formula & functional & remark & ΔE$_{c}$ (In$_{0.0625}$Ga$_{0.9375}$As$_{0.8125}$P$_{0.1875}$ relative to In$_{0.25}$Ga$_{0.75}$As$_{0.1875}$P$_{0.8125}$) [eV] \\
\hline
In$_{0.25}$Ga$_{0.75}$As$_{0.1875}$P$_{0.8125}$/In$_{0.0625}$Ga$_{0.9375}$As$_{0.8125}$P$_{0.1875}$ heterostructure, pseudomorphic on GaAs(001) & ML-HSE06+SOC & this method failed a lab check & -0.20 \\